Neural-network predictions for known or invented materials:

| formula | symmetry | functional | predicted band gap [eV] |
|---|---|---|---|
| Mg₅ZrIn₂Cu₂S₁₁ | #2 | ML-DD-r²SCANH with spin-orbit coupling | 1.84 |
| CuHfTaTe₅ | #36 | ML-HSE06 hybrid DFT | 0.00 |